Within ML-r²SCAN, the (01-13) face of Ti2SiO2P [P3_121, No. 152] is found to have a work function of 4.28 eV.

The (0001) face of Fe3ZnNb2Te5 [P-62m, No. 189] was studied in ML-r2SCAN+rVV10, where its work function equals 4.49 eV.

The (10-14) face of TaTiC2 [R-3m, No. 166] was studied in ML-r²SCAN, where its work function equals 3.74 eV.

Within ML-r2SCAN+rVV10, the (10-10) face of RhPd2 [P-3m1, No. 164] is found to have a work function of 4.96 eV.

The (110) face of PtSi2 [Pnnm, No. 58] was studied in ML-GGA-PBEsol, where its work function equals 4.64 eV.

The (331) surface of In15Pd7Pt3 [Fm-3m] was studied in ML-r²SCAN, where its work function equals 4.28 eV.

Within ML-r²SCAN, the (10-12) face of CaHf2N [P6_3/mmc, No. 194] is found to have a work function of 3.20 eV.

Within ML-r2SCAN+rVV10, the (101) face of Pd2Lu3 [I4/mmm, No. 139] is found to have a work function of 3.30 eV.

Within ML-r²SCAN, the (010) surface of Ca3Pt2 [C2/m] is found to have a work function of 2.87 eV.

Within ML-r²SCAN, the (0001) face of Zr5C4 [P-3m1, No. 164] is found to have a work function of 4.34 eV.

Within ML-r²SCAN, the (110) face of IrRh3Sc2 [P-4m2, No. 115] is found to have a work function of 4.13 eV.

Within ML-r²SCAN, the (111) surface of TiMoCrMn [F-43m] is found to have a work function of 3.74 eV.